Values estimated by a neural network for materials that may not exist

Calculations on Sb₀.₇Ho₀.₃O₂.₂ on top of GaN with ML-r2SCAN with hybrid band edges (remark: a learned potential made the glass; this method failed a lab check; 4f levels left out) yield a band offset CBM(insulator) − CBM(semiconductor) of -0.10 eV.

Calculations on the (001) surface of WOI2 (space group Pm) (from the bulk band edges) with ML-HSE06 hybrid DFT yield an ionization potential of 5.36 eV.

With ML-HSE06 + spin-orbit coupling, we obtain for In0.25Al0.5Ga0.25As0.625Sb0.375/In0.3125Al0.6875As0.5625Sb0.4375 on AlAs0.25Sb0.75(001) (remark: this method failed a lab check) a band offset CBM(second layer) − CBM(first layer) of 0.25 eV.

With ML-PBE0, we obtain for barium platinate (BaPtO₃) (space group Cmcm, No. 63) a static ε_r of 11.9.

Calculations on a La-on-Sb substitution in Cs₃Bi₂SbSe₃ (space group Pbca, No. 61) (in the growth that favours it most) with ML-r2SCAN with HSE06 band edges (remark: further charges may be stable) yield a formation energy for E_F in the middle of the band gap of 1.19 eV.

Calculations on Ba₅Pt₂Ga₂O₅ (space group I4/mmm, No. 139) with ML-r2SCAN meta-GGA yield a shear modulus of 38.3 GPa.

Calculations on VRh₃/ZnS(001) with ML-r2SCAN meta-GGA yield an interface energy of 1.07 J m⁻².

Calculations on CsRbGeSe₃ (space group Cmc2₁, No. 36) with ML-r2SCAN meta-GGA yield a predicted band-gap energy of 1.80 eV.

Calculations on Sc₂HgZrAs₄(100) (space group I4/mmm, No. 139) with ML-r2SCAN meta-GGA yield a surface formation energy of 0.59 J m⁻².

Calculations on a Ni₂Si(100) contact on triclinic HfZrO₄(001) [baddeleyite (001)] with ML-r2SCAN+rVV10 with HSE06 band edges (remark: this method failed a lab check) yield an n-SBH of 1.41 eV.

Calculations on β-Al1.5In0.25Ga0.25O3/β-Al0.25In0.5Ga1.25O3 on β-Ga2O3(001) with an ML model of a dielectric-dependent hybrid + spin-orbit coupling (remark: this method failed a lab check) yield a band offset CBM(second layer) − CBM(first layer) of -1.05 eV.

Calculations on amorphous Si₀.₆₉Al₀.₁₇Ca₀.₁₄O₁.₁₀₁N₀.₄₅ with ML-r2SCAN with HSE06's shift (remark: a learned potential made the glass; this method failed a lab check) yield a predicted E_g (Tauc) of 5.55 eV.

With ML-HSE06 hybrid DFT, we obtain for VS₂Br₂ (space group P1̄, No. 2) a clamped-ion dielectric permittivity ε(∞) of 4.92.

With ML-r2SCAN meta-GGA, we obtain for the ZrO₂–largely disordered BaPt interface, with 2 O/nm² at the interface (remark: a learned potential made the glass; this method failed a lab check) an effective work function (EWF) of 3.53 eV.

With ML-r2SCAN+rVV10 with HSE06 band edges, we obtain for K₂PdCl₄(100) with a Li₂Se(111) overlayer a band offset VBM(film) − VBM(substrate) of 1.64 eV.

With ML-r2SCAN meta-GGA, we obtain for RbAu₃Sn₄(031) (space group Immm, No. 71) a surface formation energy of 0.44 J m⁻².